ML-r2SCAN meta-GGA gives vanadium in aluminum at 750 K a grain boundary segregation free energy of -0.22 eV.
ML-G0W0 with spin-orbit coupling predicts that Zr3TaCoAs4Pt3 (space group Cc) has a predicted bandgap of 1.06 eV.